Machine-learning estimates, not calculations

KZnF3(110) [Pm-3m] on top of KMgH3(110) [Pm-3m]
functional: estimated r2SCAN+rVV10
ideal work of separation (W_sep): 1.96 J/m^2